Predictions of a model fitted to DFT for known or invented materials

Q: What does ML-r2SCAN give for a (010)-oriented Ca3Cr2CoO10 surface (P21/c, No. 14) (from the bulk band edges)?
A: The ionization potential is 6.42 eV.